Estimates, from a fitted model

Example 2.3. Ce3Ge4Pt4 has an ML-estimated Debye temperature of 253 kelvins.

Example 2.3. VSe0.2086S0.8344 has an ML-estimated enthalpy of formation from the elements of -1.10 eV/at..

Example 2.3. CdB4 has an ML-estimated band-gap energy of 0.8 electronvolts.

Example 2.3. Co2As0.06P0.94 has an ML-estimated resistivity of 627 μΩ cm.

Example 2.3. InTeAs has an ML-estimated band-gap energy of 2.3 electronvolts.

Example 2.3. Zn0.74Fe0.18Mg0.0736Mn0.0064Al1.99O4 has an ML-estimated elastic constant C44 of 148 GPa.

Example 2.3. IOY has an ML-estimated band-gap energy of 4.6 electronvolts.

Example 2.3. K7Te2Br15 has an ML-estimated elastic constant C11 of 21.6 GPa.

Example 2.3. RhS1.8432O0.0768 has an ML-estimated band-gap energy of 0.45 electronvolts.